Estimates for ideal, clean interfaces

ML-estimated r2SCAN+rVV10 predicts that rhombohedral RbLuO2(0001) on orthorhombic Na2S5(110) has a work of separation of 0.42 J/m².

ML-estimated r2SCAN+rVV10 gives cubic LaS(100) on tetragonal PdS(001) (remark: this method failed a lab check: work of separation) a work of separation of 2.4 J/m².

ML-estimated r2SCAN+rVV10 predicts that P213 RhSi(110) on I-43d Cu15Si4(110) has a work of separation of 3.07 J/m².

ML-estimated r2SCAN+rVV10 gives Fm-3m Ir(110) on Im-3m Ir3Ge7(100) a work of separation of 3.93 J/m².

ML-estimated r2SCAN+rVV10 predicts that cubic LuS(100) on hexagonal VB2(10-12) has a work of separation of 2.49 J/m².

ML-estimated r2SCAN+rVV10 predicts that β-Mn-type Mo3Al2C(110) on orthorhombic ScAlO3(100) (remark: this method failed a lab check: work of separation) has a work of separation of 1.98 J/m².

ML-estimated r2SCAN+rVV10 gives Fm-3m Co2FeAl(100) on Fm-3m Pt(111) a work of separation of 4.86 J/m².

ML-estimated r2SCAN+rVV10 predicts that P-3m1 TiTe2(0001) on P42/mnm IrO2(100) has a work of separation of 0.55 J/m².

ML-estimated r2SCAN+rVV10 predicts that Ba(110) on an Al2SiO5(001) substrate (remark: this method failed a lab check: a work of adhesion's change between two substrates) has a work of separation of 1.43 J/m².

ML-estimated r2SCAN+rVV10 gives hexagonal Co(0001) on tetragonal NbTe4(100) a work of separation of 1.44 J/m².

ML-estimated r2SCAN+rVV10 gives orthorhombic CrB(010) on face-centered cubic Rh(100) a work of separation of 5.47 J/m².

ML-estimated r2SCAN+rVV10 gives Y(0001) on a BeAl2O4(100) substrate (remark: this method failed a lab check: a work of adhesion's change between two substrates) a work of separation of 2.48 J/m².

ML-estimated r2SCAN+rVV10 gives cubic Nb3Sn(111) on trigonal ZrS2(0001) (remark: this method failed a lab check: work of separation) a work of separation of 1.91 J/m².

ML-estimated r2SCAN+rVV10 gives Pm-3m ZrRu(100) on Immm Rb2PtS2(001) (remark: this method failed a lab check: work of separation) a work of separation of 0.67 J/m².

ML-estimated r2SCAN+rVV10 predicts that Sr(001) on a BaO-ended BaSnO3(001) substrate (remark: this method failed a lab check: a work of adhesion's change between two substrates) has a work of separation of 0.88 J/m².

ML-estimated r2SCAN+rVV10 gives Pt3Sn(111) on a N-ended tungsten carbide-structured TaN(0001) substrate (remark: this method has passed no lab check, and failed one on pairs that react) a work of separation of 2.09 J/m².

ML-estimated r2SCAN+rVV10 predicts that cubic Sr3SnO(100) on C49 HfGe2(010) has a work of separation of 1.95 J/m².

ML-estimated r2SCAN+rVV10 gives hexagonal Hf5Ge3(10-10) on cubic BP(110) (remark: this method failed a lab check: work of separation) a work of separation of 3.76 J/m².

ML-estimated r2SCAN+rVV10 predicts that C2/m Pt3Si(11-1) on P42/mnm SnO2(101) (remark: this method failed a lab check: work of separation) has a work of separation of 2.66 J/m².

ML-estimated r2SCAN+rVV10 gives orthorhombic CuSe2(010) on orthorhombic Ag2SO4(001) (remark: this method failed a lab check: work of separation) a work of separation of 0.73 J/m².

ML-estimated r2SCAN+rVV10 gives trigonal PtSe2(0001) on A15 Cr3Si(111) a work of separation of 2.5 J/m².

ML-estimated r2SCAN+rVV10 gives Fm-3m Ag(110) on Cmcm BaCu4S3(011) (remark: this method failed a lab check: work of separation) a work of separation of 1.14 J/m².

ML-estimated r2SCAN+rVV10 gives tetragonal Ta2Ni(110) on hexagonal Zr5Al3C(0001) a work of separation of 5.07 J/m².

ML-estimated r2SCAN+rVV10 gives tetragonal Sr2Nb5O9(001) on defect chalcopyrite ZnAl2Te4(100) (remark: this method failed a lab check: work of separation) a work of separation of 0.68 J/m².

ML-estimated r2SCAN+rVV10 gives cubic SrTiO3(100) on NaCl-type KH(100) a work of separation of 1.8 J/m².

ML-estimated r2SCAN+rVV10 predicts that Fm-3m TaN(100) on Pm-3m PrMg(110) has a work of separation of 2.11 J/m².

ML-estimated r2SCAN+rVV10 predicts that monoclinic Y2SiO5(11-1) on cubic PbTe(111) has a work of separation of 0.66 J/m².

ML-estimated r2SCAN+rVV10 gives hexagonal Tc(0001) on monoclinic HfZrO4(001) [ferroelectric hafnia (100)] (remark: this method failed a lab check: work of separation) a work of separation of 1.9 J/m².

ML-estimated r2SCAN+rVV10 gives tetragonal TaO2(110) on α-Ti2Se(100) a work of separation of 1.91 J/m².

ML-estimated r2SCAN+rVV10 gives MgCu2-type YNi2(100) on CsCl-type YbPd(110) a work of separation of 2.44 J/m².

ML-estimated r2SCAN+rVV10 predicts that hexagonal Ti(10-11) on orthorhombic ZrPtGe(100) has a work of separation of 4.17 J/m².

ML-estimated r2SCAN+rVV10 gives body-centered cubic Mo(100) on cubic BaNbO3(100) a work of separation of 2.89 J/m².